* MnCrO3(SeO3) (space group P21), (30-4) surface: ML-r2SCAN+U surface energy σ 0.43 J/m^2
* interface between AgMg (110) and rutile-type GeO₂ (101): ML-r2SCAN+rVV10 (remark: this method failed a lab check) interface separation energy 2.10 J/m^2
* Tl solute in Cu at 450 K: ML-DFT (r2SCAN) ΔG_seg (bulk → GB) -0.76 eV
* Co₈Ir₁₄Pt₁₀W₇ (space group Amm2): ML-DFT (r2SCAN) predicted energy band gap 0.00 eV
* R-3m Bi3Se4(0001) on Fm-3m Pd(111), fit 3: ML-r2SCAN+rVV10 (remark: this method failed a lab check) work of separation per unit area 1.98 J/m^2
* Ti₂RhIrAs₂ (space group Pm), Sn substituting for As: ML-hybrid DFT (HSE06) (remark: further charges may be stable) acceptor ionization energy (0/-) 0.01 eV
* AlₓGa₁₋ₓSb (x = 0.9375)/Al₀.₈₁₂₅Ga₀.₁₈₇₅P₀.₂₅Sb₀.₇₅ interface, pseudomorphic on InP(110): ML-HSE06 + spin-orbit coupling (remark: this method failed a lab check) band offset CBM(Al₀.₈₁₂₅Ga₀.₁₈₇₅P₀.₂₅Sb₀.₇₅) − CBM(Al₀.₉₃₇₅Ga₀.₀₆₂₅Sb) 0.08 eV
* IrGa₂AlSe₄ (space group I4̄2m), B substituting for Se: ML-DD-RSH-CAM (remark: further charges may be stable) acceptor ionization energy (0/-) 0.63 eV
* amorphous silicon aluminum barium oxynitride (Al/(Si+Al+Ba) = 0.28, Ba/(Si+Al+Ba) = 0.12, N/(N+O) = 0.3): ML-DFT (r2SCAN) (remark: a learned potential made the glass) static k value 7.9
* Ca2SeS (space group R-3m): ML-DFT (r2SCAN) high-frequency dielectric constant ε∞ (r2SCAN) 4.82
* LiGa (111) [Fd3̄m]/KBr (110) [Fm3̄m] interface: ML-r2SCAN+rVV10 (remark: this method failed a lab check) work of separation per unit area 0.40 J/m^2
* C20H12N2O2 (space group P-1): ML-r2SCAN+rVV10 shear modulus G 6.3 GPa